{"formula": "Ba₄O₆(OH)₄·H₂O", "sg": "Cc, monoclinic", "xc": "ML-r²SCAN", "r2SCAN electronic dielectric constant": 3.0}